The reference value for the ML-estimated static dielectric constant of RuOF$_2$ [Immm, orthorhombic] is 13.3.
O$_8$Rh$_3$Sm$_4$ (space group I4/mmm, tetragonal) has an ML-estimated lattice constant c of 2.33 nm at room temperature.
Sc$_5$GeS$_5$ (room temperature) — ML-estimated bulk modulus: 80 GPa
RT ML-estimated formation enthalpy of ErMgI5: -1.52 eV/atom
OK so FeMgCs$_3$P$_4$O$_{14}$ has an ML-estimated volume per atom of 14.69 Å³.
The room-temperature ML-estimated volume per atom in Cs$_{2}$H$_{5}$O$_{16}$P$_{4}$Ta is 14.32 Å³/atom.
Specification: ML-estimated average volume per atom of Na3HoF6, 13.53 Å³/atom
The ML-estimated bandgap of AgPrBaS$_3$ (room temperature) is 2.58 eV.
Table 1. Selected properties of GdO$_2$Rh$_2$C. ML-estimated mean atomic volume: 13.26 Å³
Sample: Cr4B2FeCl3O9. Known ML-estimated energy gap: 2.2 electron volts.
% SeS2: ML-estimated thermal conductivity = 0.021 W/(cm K)
Typical ML-estimated room-temperature thermal conductivity of AuPdFe$_2$: 0.377 W/(cm K)